Machine-learning estimates, not calculations

ML-estimated r2SCAN+rVV10 predicts that rhombohedral InF3(0001) covered by CsCl-type NdZn(111) (remark: this method failed a lab check: work of separation) has an interfacial work of separation of 2.99 J m-2.
ML-estimated r2SCAN+rVV10 predicts that cubic PmPo(100) covered by rhombohedral PdCoO2(01-12) has an interfacial work of separation of 2.12 J m-2.
ML-estimated r2SCAN+rVV10 gives orthorhombic Cu3Sn(021) covered by tetragonal YSi2(001) an interfacial work of separation of 2.06 J m-2.
ML-estimated r2SCAN+rVV10 predicts that hexagonal ZrB2(10-11) covered by bcc Na(100) has an interfacial work of separation of 1.23 J m-2.